Learned estimates of DFT results for possibly hypothetical materials (not first-principles results):

Compound, Space group, Case, Theory, Result
orthorhombic FeEuO₃, Pnma, temperature: 300 K, ML-r2SCAN+U, isotopically pure lattice thermal conductivity 5.7 W/(m K)
Ba5Ac2La3Nb5O25, P-3m1, at 300 K, ML-r2SCAN, isotopically pure lattice thermal conductivity 1.57 W/(m K)
triclinic MoFe₂GeTe₆, P1, temperature: 300 K, ML-r2SCAN+U, isotopically pure lattice thermal conductivity 3.3 W/(m K)
MgZnSe2O6, Pbca, temperature: 300, ML-r2SCAN+rVV10, mean lattice thermal conductivity with one isotope of each element at 300 K by the Boltzmann equation in r2SCAN 2.53 W/(m K)